In0.25Ga0.75As0.5625Sb0.4375/InAs on InP(001) / ML-HSE06 + spin-orbit coupling (remark: this method failed a lab check) / electron barrier from the first layer into the second: -0.5 eV
potassium aluminum silicide (KAlSi4) [Pnma, no. 62] / ML-DFT (r2SCAN) / mean lattice thermal conductivity with one isotope of each element at 300 K by the Boltzmann equation in r2SCAN: 4 W/(m K)